{"formula": "In0.5625Ga0.4375As/In0.75Al0.25As0.375P0.625 on GaAs(001)", "xc": "ML-HSE06 with spin–orbit coupling", "remark": "this method failed a lab check", "electron barrier from In0.5625Ga0.4375As into In0.75Al0.25As0.375P0.625 [eV]": 0.45}
{"formula": "amorphous hafnium scandium oxynitride (Sc/(Hf+Sc) = 0.33, N/(N+O) = 0.32)", "xc": "ML-r2SCAN with HSE06's shift", "remark": "a learned potential made the glass; this method failed a lab check", "predicted optical band gap (Tauc) [eV]": 3.58}